Neural-network predictions for materials that may not exist (not calculations):

Ca2OTe in Pmmn, no. 59 | ML-DFT-r2SCAN | directionally averaged lattice thermal conductivity κl at 300 K for a monoisotopic composition (Peierls–Boltzmann equation, r2SCAN): 4 W m-1 K-1
I41/amd TiO2(112) on P212121 KAs(010) | ML-r²SCAN+rVV10 with HSE06 band edges | valence band offset of TiO2 with respect to KAs: -3.4 eV
CdHgTe2 in P-4m2, no. 115, Li_Cd | ML-r²SCAN+rVV10 with HSE06 band edges (remark: further charges may be stable) | acceptor ionization energy (0/-): 0.0 eV
RuB2 on top of InP(110) | ML-DFT-r2SCAN | interfacial energy γ: 1.3 J/m²